Q: What does ML-HSE06, on the structure from r2SCAN+rVV10 give for KSiNbO5 (P-1)?
A: The HSE06 electronic dielectric constant is 3.46.

Task: estimate the ML-r2SCAN and r2SCAN+rVV10 result for Ca2NBr (calcium nitride bromide) (R-3m, rhombohedral).
Answer: electronic dielectric constant 4.53

Q: What does ML-HSE06 give for Cd4B6O13 (I-43m)?
A: The electronic dielectric constant is 3.21.

Task: estimate the ML-r2SCAN and r2SCAN+rVV10 result for potassium osmium beryllium hydride (KOsBeH7) (P63mc, hexagonal).
Answer: electronic dielectric constant 3.14